1. Hg1 K1 Li1 S2 (I-4m2), Ni replacing Hg: ML-r2SCAN+rVV10 with HSE06 band edges (remark: further charges may be stable) (0/+) charge transition level above the VBM 0.4 eV
2. Li2 Nb1 O6 Sb1 (P2_1/c), Li on the Nb site: ML-DFT-HSE06 (remark: further charges may be stable) (0/+) charge transition level above the VBM 1.6 eV